These calculated values have been blurred a little, so none is exact

## HfZrO4 (space group Pc), Ga substituting for Hf with one Y atom in place of a host Zr atom as its nearest neighbour, an ordered alloy
approximate HSE06 results
position of the 0/-2 level above the VBM: 0.91 eV

## α-quartz SiO2, complex of one H atom in an interstitial position and Mg occupying one Si site at nearest-neighbour separation
approximate HSE06 results
remark: Mg_Si–H_i(-3) is lower with its parts further apart; the host may rearrange around Mg_Si–H_i(-3); Mg_Si–H_i(-3) may not be converged
energy gain upon Mg_Si(-2) + H_i(-1) → Mg_Si–H_i(-3): -1.18 eV

## monoclinic HfO2 (space group P21/c), nearest-neighbour pair of one N atom in place of a host O atom and Nb substituting for Hf
approximate HSE06 results
remark: the host may rearrange around N_O–Nb_Hf(+4)
+4/+3 level, VBM-referenced: 1.51 eV

## wurtzite GaN, substitutional Cd on the Ga sublattice next to Ge substituting for Ga
approximate HSE06 results
binding energy (positive if they attract) (Cd_Ga(-1) + Ge_Ga(+1) → Cd_Ga–Ge_Ga(0)): 0.51 eV

## germanium, Bi_Ge-Si_Ge pair
approximate HSE06 results
equilibrium binding energy at mid-gap: 0.36 eV

## zinc-blende GaAs, diffusing K interstitials in the +1 charge state
approximate HSE06 results
long-range migration barrier (in all three dimensions): 1.35 eV

## beta-Ga2O3 (space group C2/m), Li interstitial beside Zn substituting for Ga
approximate HSE06 results
thermodynamic charge transition level (+1/0) from the valence band: 0.04 eV

## La2O3 (space group P-3m1), interstitially diffusing Ca in charge state +2, hexagonal
approximate r2SCAN results
migration energy (within the (0 0 1) plane): 1.74 eV

## h-BN, substitutional O on the N sublattice beside N on the B site
approximate HSE06 results
energy of the +1/0 transition above the valence band top: 2.06 eV

## wurtzite ZnO, interstitial Al atoms, q = +3
approximate r2SCAN results
remark: In r2SCAN a form with the displaced host atom further from the guest, or the host further rearranged, lies up to 0.3 eV below the lowest compact form
energy barrier for diffusion (excluding formation) (within the (0 0 1) plane): 2.09 eV

## β-Si3N4, O on N's site next to Si on N's site
approximate HSE06 results
E(0/-1) − E_VBM: 3.83 eV

## α-Al2O3 (space group R-3c), substitutional Y on the Al site in the first coordination shell of Cl on the O sublattice
approximate HSE06 results
thermodynamic +2/+1 level above the valence band: 0.17 eV

## 4H-SiC, P substituting for C and Cl on the C sublattice on neighbouring sites
approximate HSE06 results
CBM-referenced depth of ε(+3/+2): 1.01 eV

## rutile TiO2, first-neighbour pair formed by the Nb-on-Ti substitution and the Ga_Ti substitutional defect
approximate HSE06 results
remark: sensitive to the host's soft mode
energy released by the reaction Ga_Ti(0) + Nb_Ti(+1) → Ga_Ti–Nb_Ti(+1): 0.05 eV

## HfSiO4 (space group I41/amd), F on O's site next to a vacancy of Hf
approximate HSE06 results
remark: the host may rearrange around F_O–v_Hf(+2); a lower state of F_O–v_Hf(+2) may be missing; the host may rearrange around F_O–v_Hf(+1)
+2/+1 ionization level above the VBM: 1.33 eV

## cubic Y2O3 (space group Ia-3), V_O-V_Y pair
approximate HSE06 results
binding energy (positive if they attract) (v_O(0) + v_Y(-3) → v_O–v_Y(-3)): 0.38 eV

## wurtzite BeO, nearest-neighbour configuration of the B-on-Be substitution and an extra H atom between lattice sites
approximate HSE06 results
reaction energy gain for B_Be(-1) + H_i(-1) → B_Be–H_i(-2): 1.01 eV

## rock-salt MgO, N on O's site next to Sc on Mg's site
approximate HSE06 results
binding energy (attraction positive) for N_O(0) + Sc_Mg(+1) → N_O–Sc_Mg(+1): 0.38 eV

## silicon, H_i defect adjacent to the Au-on-Si substitution
approximate HSE06 results
-1/-2 level, VBM-referenced: 0.66 eV

## bixbyite Sc2O3, Mn interstitial with charge +3, unpaired electrons: 4
approximate HSE06 results
long-range migration barrier (in all three dimensions): 0.95 eV

## crystalline InGaZnO4, with Ga and Zn ordered in rows, vacancy left by a missing Ga atom directly beside substitutional Zn on the Ga site
approximate HSE06 results
remark: the host may rearrange around Zn_Ga–v_Ga(-1)
thermodynamic -1/-3 level above the valence band: 1.88 eV

## monoclinic ZrO2 (space group P21/c), nearest-neighbor pair of interstitial hydrogen and a La_Zr substitution
approximate HSE06 results
complex binding energy with E_F at mid-gap: 0.37 eV

## zinc-blende CdTe, P_Te-V_Te complex
approximate HSE06 results
remark: the host may rearrange around P_Te–v_Te(-1)
energy lowering upon pairing, P_Te(-1) + v_Te(0) → P_Te–v_Te(-1): -0.05 eV

## zinc-blende InP, N_P-V_In complex
approximate HSE06 results
remark: N_P–v_In(+1) can rearrange into a lower defect; the host may rearrange around N_P–v_In(+1); N_P–v_In can rearrange into a lower defect; v_In can rearrange into a lower defect
binding energy evaluated at mid-gap: 0.57 eV

## ZrSiO4, interstitial Pd atoms [+2], zircon-type
approximate r2SCAN results
diffusion barrier (along [0 0 1]): 1.19 eV

## In0.5Ga0.5As, with In and Ga in alternate (001) planes (the real alloy is mostly random), Be_Ga-Si_In pair
approximate HSE06 results
neutral complex dissociation energy: 0.62 eV

## cubic In2O3, extra H atom between lattice sites as a nearest neighbour of F at a site normally held by O
approximate HSE06 results
association energy for F_O(+1) + H_i(+1) → F_O–H_i(+2): -0.23 eV